Estimates for ideal, clean interfaces

Li(110)–OsB2(110) interface by surrogate r²SCAN+rVV10 (remark: this method has passed no lab check, and failed one on pairs that react) => work of separation 2.7 J/m²